Machine-learning estimates, not calculations

According to estimated HSE06, a complex of Sn at a C site and a Be interstitial in diamond has a binding energy for Sn_C(0) + Be_i(0) → Sn_C–Be_i(0) of 0.38 eV.

According to surrogate HSE06, Ti substituting for Zr in the first coordination shell of a single I atom replacing O in monoclinic ZrO2 (remark: shallow levels aren't counted) has a ε(+1/0) above the valence band maximum of 3.48 eV.

At the ML-estimated HSE06 level, one P atom in place of a host O atom directly beside one N atom in an interstitial position in wurtzite BeO (space group P63mc) shows a binding energy associated with P_O(+1) + N_i(+2) → P_O–N_i(+3) of 2.45 eV.

At the surrogate r2SCAN level, the +1 state of interstitially diffusing P in GaSb (zinc-blende) shows a migration enthalpy of 0.57 eV.

According to ML-estimated HSE06, Ta on interstitial sites in the +4 charge state in SnO (tetragonal) has an activation energy for migration of 1.27 eV.

According to surrogate HSE06, the Ga_C-V_C pair in 3C-SiC (remark: shallow levels aren't counted) has a 0/-1 level relative to the VBM of 2.1 eV.

According to surrogate HSE06, Y on the Hf sublattice immediately neighbouring Ti on the Zr sublattice in Hf0.5Zr0.5O2 in hafnia's polar orthorhombic form, with Hf and Zr in alternate (001) planes (remark: shallow levels aren't counted) has a -2/-3 charge-state transition energy above the VBM of 5.33 eV.

According to ML-HSE06, As on N's site next to interstitial H in wurtzite AlN (space group P63mc) (remark: shallow levels aren't counted) has a position of the +2/+1 level above the VBM of 0.51 eV.

According to estimated HSE06, Ag in place of one Zn atom paired with Si in place of one O atom in wurtzite ZnO (remark: shallow levels aren't counted) has a transition level for +1/0 relative to the VBM of 1.7 eV.

According to ML-estimated HSE06, the F_P-H_i pair in zinc-blende InP (remark: shallow levels aren't counted) has an energy of the +3/+1 transition above the valence band top of 0.25 eV.

According to ML-predicted HSE06, a single Cl interstitial directly beside one Sc atom in place of a host Ga atom in wurtzite GaN (remark: shallow levels aren't counted) has a transition level above valence band (0/-1) of 2.47 eV.

At the surrogate HSE06 level, the Ga_Al-Ta_Al complex in theta-Al2O3 (remark: shallow levels aren't counted) shows an energy of the +1/0 transition above the valence band top of 4.93 eV.

According to ML-estimated HSE06, Nb in place of one Zr atom paired with Sn at a Zr site in zircon, ZrSiO4 has a binding energy (attraction positive) for Nb_Zr(-1) + Sn_Zr(-2) → Nb_Zr–Sn_Zr(-3) of -0.28 eV.

According to ML-predicted HSE06, P on In's site next to Y on Ga's site in InGaZnO4 (space group P2/m) (an ordered alloy) (remark: shallow levels aren't counted) has a ε(+2/0) referenced to the valence band edge of 2.76 eV.

At the ML-HSE06 level, vacancy-assisted Se on F sites (with V_F) carrying total charge -2 in YF3 (space group Pnma) (orthorhombic) shows a migration energy of 2.28 eV.

At the ML-estimated HSE06 level, substitutional S on the O sublattice beside Ga on the N site in sinoite (Si2N2O) (remark: shallow levels aren't counted) shows a 0/-1 level relative to the VBM of 4.09 eV.

According to estimated HSE06, Si atom at an interstitial site [+2] in hexagonal La2O3 has a diffusion barrier of 1.64 eV.

At the ML-HSE06 level, a complex of magnesium replacing a hafnium atom and an extra, interstitial oxygen atom in monoclinic HfO2 (remark: shallow levels aren't counted) shows a 0/-2 charge-state transition energy above the VBM of 1.73 eV.

At the estimated HSE06 level, a complex of a chromium interstitial and a lithium interstitial in β-Ga2O3 shows a binding energy when E_F lies at the conduction band's bottom of 0.3 eV.

At the ML-estimated HSE06 level, Lu on Al's site next to Mg on Al's site in rhombohedral LaAlO3 (space group R-3c) shows a complex binding energy with E_F at mid-gap of 0.05 eV.

At the surrogate r2SCAN level, interstitial Co diffusion in GeO2 (space group P3121) (α-quartz, charge 0) shows a long-range migration barrier of 0.24 eV.

According to ML-predicted HSE06, the Cu_In substitutional defect in the first coordination shell of the Mo-on-In substitution in CuAu-I ordered InGaAs2 (space group P-4m2) (an ordered alloy) (remark: shallow levels aren't counted) has a transition level below conduction band (0/-1) of 0.5 eV.

At the surrogate HSE06 level, substitutional gallium on the boron sublattice beside carbon at a nitrogen site in zinc-blende BN shows a binding energy (Fermi level at the valence band's top) of 0.33 eV.

At the surrogate HSE06 level, a nearest-neighbor pair of a Be_i interstitial and a silicon atom occupying a germanium site in germanium (remark: shallow levels aren't counted) shows a ε(+2/0) above the valence band maximum of 0.24 eV.

At the ML-estimated HSE06 level, the Br_As-Cl_i pair in zinc-blende GaAs (space group F-43m) shows a binding energy (positive if they attract) (Fermi level at the valence band's top) of -0.29 eV.

At the ML-estimated HSE06 level, Cd on In's site next to S on O's site in bixbyite In2O3 (space group Ia-3) shows a binding energy for all-neutral constituents of 1.3 eV.

According to ML-estimated HSE06, a germanium-on-silicon substitution complexed with the vanadium interstitial in alpha-quartz silicon dioxide (remark: shallow levels aren't counted) has a trap level E_t − E_v (2+/+) of 2.84 eV.

According to estimated HSE06, the As_P-C_i complex in zinc-blende GaP has a binding energy of the 0 complex of 0.33 eV.

At the estimated r2SCAN level, the interstitial Ga atom in charge state 0 in β-Si3N4 shows an activation energy for migration of 0.2 eV.

According to ML-predicted HSE06, La in place of one W atom paired with interstitial Fe in 2H-WS2 (space group P63/mmc) has a binding energy of the neutral pair of 2.35 eV.

According to surrogate r2SCAN, Zn substituting Ti and migrating via a Ti vacancy with charge -4 in TiO2 (rutile) has an activation energy for migration of 1.75 eV.